Estimated by a model fitted to DFT

Crystal & Symmetry & System & Theory & Remark & Result \\
\hline
m-ZrO2 & - & Re on the Zr site paired with a S_O substitution & ML-predicted HSE06 & - & complex binding energy, Re_Zr(-2) + S_O(0) → Re_Zr–S_O(-2) 0.96 eV \\
alpha-quartz SiO2 & - & Cu substituting for Si and O at a site normally held by Si side by side & ML-predicted HSE06 & shallow levels aren't counted & +1/0 level relative to the VBM 1.38 eV \\
Ga2O3 & C2/m & Cr migration by the interstitial mechanism, β-phase, charge 0 & ML-predicted HSE06 & - & hopping barrier for long-range diffusion 0.22 eV \\
3C-SiC & F-43m & complex of interstitial Co and O at a site normally held by Si at nearest-neighbour separation & ML-HSE06 & - & binding energy (positive if they attract) (between neutral defects) 1.58 eV \\
m-HfO2 & - & Cd on Hf's site next to F on O's site & ML-estimated HSE06 & shallow levels aren't counted & E(+1/0) − E_VBM 0.82 eV \\
zincite (ZnO) & - & P substituting for Zn as a nearest neighbour of Cl at an interstitial site & ML-estimated HSE06 & shallow levels aren't counted & (+4/+2) level measured from the valence band maximum 1.06 eV \\
silicon & - & nearest-neighbour pair of a single Sb atom replacing Si and the Se_Si substitutional defect & ML-predicted HSE06 & - & binding energy (attraction positive) for Sb_Si(+1) + Se_Si(0) → Sb_Si–Se_Si(+1) 0.65 eV \\
wurtzite GaN & - & Be_i-Ga_i complex & ML-HSE06 & shallow levels aren't counted & +5/+3 thermodynamic level (from VBM) 1.27 eV \\
bulk 2H-WSe2 & - & complex of Ca on the W site and substitutional P on the W sublattice & estimated HSE06 & shallow levels aren't counted & ε(-1/-2) measured down from the conduction band edge 0.66 eV \\
α-Al2O3 & - & Ga replacing an Al atom next to a Lu atom occupying an Al site & ML-HSE06 & - & energy lowering upon pairing, Ga_Al(-2) + Lu_Al(0) → Ga_Al–Lu_Al(-2) 0.53 eV \\
Hf0.5Zr0.5O2 in hafnia's polar orthorhombic form, with Hf and Zr in alternate (001) planes & - & first-neighbour pair formed by the Co interstitial and one H atom in an interstitial position & estimated HSE06 & - & complex binding energy with E_F at mid-gap -0.01 eV \\
SiGe, ordered as zinc blende (the real alloy is random) & - & interstitial Sr atoms, q = +2 & ML-r2SCAN & - & migration enthalpy 1.62 eV \\
anatase (TiO2) & - & Li on Ti's site next to interstitial Fe & ML-predicted HSE06 & shallow levels aren't counted & transition level above valence band (+2/0) 1.27 eV \\
BeO & P63mc & Au migration by the interstitial mechanism, wurtzite, charge -1 & ML-predicted r2SCAN & - & kinetic barrier to long-range diffusion 1.13 eV \\
cuprite Cu2O & - & +1 state of interstitial Ta atoms & surrogate r2SCAN & - & energy barrier for diffusion (excluding formation) 1.13 eV \\
germanium & - & 1NN complex of O on the Ge sublattice with B on the Ge sublattice & ML-HSE06 & - & binding energy (positive if they attract) (B_Ge(-1) + O_Ge(0) → B_Ge–O_Ge(-1)) 0.14 eV \\